Estimated by a model fitted to DFT

compound  case  functional  remark  ε(-1/-2) referenced to the valence band edge [eV]
ferroelectric orthorhombic HfO2  Cd_Hf-W_Hf complex  estimated HSE06  shallow levels aren't counted  3.88